Machine-learning estimates, not calculations

3C-SiC (F-43m), Cl on C's site next to interstitial Ni | ML-predicted HSE06 | E_bind for Cl_C⁺¹ + Niᵢ⁰ + e⁻ ⇌ (Cl_C-Niᵢ)⁰ (> 0 is attractive): 0.51 eV
B4 zinc(II) oxide, pair made of a manganese-on-zinc substitution and a sulfur-on-oxygen substitution | surrogate HSE06 | E_bind for neutral defects (> 0 is attractive): 0.13 eV